# Neural-network predictions (not calculations)

ML-r2SCAN+rVV10 run on Pnma YScO3(100) grown on Pmmn Ag3Sn(001) (remark: this method failed a lab check) finished: separation work = 0.93 J/m^2
ML-r2SCAN+rVV10 run on P6/mmm ZrB2(11-20) grown on I41/a BaAu2O4(100) (remark: this method failed a lab check) finished: separation work = 4.93 J/m^2
ML-r2SCAN+rVV10 run on Fm-3m HfO2(110) grown on P63/mmc MoSe2(0001) (remark: this method failed a lab check) finished: separation work = 0.53 J/m^2
ML-r2SCAN+rVV10 run on P213 CoSi(110) on Fm-3m Mg2Sn(110) (remark: this method failed a lab check) finished: separation work = 1.84 J/m^2
ML-r2SCAN+rVV10 run on P3121 Se(10-10) on I41/a CaWO4(001) (remark: this method failed a lab check) finished: separation work = 0.28 J/m^2
ML-r2SCAN+rVV10 run on Im-3m V(100) grown on Cmcm YBO3(100) (remark: this method failed a lab check) finished: separation work = 1.70 J/m^2
ML-r2SCAN+rVV10 run on I4/mmm In(101) grown on P-1 Nb2Se9(010) (remark: this method failed a lab check) finished: separation work = 0.70 J/m^2
ML-r2SCAN+rVV10 run on P6/mmm YCu5(10-10) grown on R-3m Bi2Te3(0001) (remark: this method failed a lab check) finished: separation work = 1.65 J/m^2
ML-r2SCAN+rVV10 run on F-43m AlAs(110) on P-3m1 CaCd2P2(0001) (remark: this method failed a lab check) finished: separation work = 0.75 J/m^2
ML-r2SCAN+rVV10 run on Fd-3m YNi2(100) grown on Fm-3m YH2(111) (remark: this method failed a lab check) finished: separation work = 2.03 J/m^2
ML-r2SCAN+rVV10 run on Pm-3m YZn(110) on Fd-3m La2Hf2O7(110) (remark: this method failed a lab check) finished: separation work = 1.16 J/m^2
ML-r2SCAN+rVV10 run on F-43m ZnTe(110) grown on F-43m GaAs(111)B, fit 2 (remark: this method failed a lab check) finished: separation work = 0.70 J/m^2
ML-r2SCAN+rVV10 run on Fm-3m Ir(110) grown on Pm-3m ScF3(100) (remark: this method failed a lab check) finished: separation work = 0.70 J/m^2
ML-r2SCAN+rVV10 run on Pm-3m CoAl(111) grown on I-42d CuInS2(101) (remark: this method failed a lab check) finished: separation work = 2.51 J/m^2
ML-r2SCAN+rVV10 run on Pm-3m VRh3(100) grown on C2/m Ga2O3(100) (remark: this method failed a lab check) finished: separation work = 1.94 J/m^2
ML-r2SCAN+rVV10 run on P2/c ZnWO4(110) grown on P3121 GeO2(10-11) (remark: this method failed a lab check) finished: separation work = 1.35 J/m^2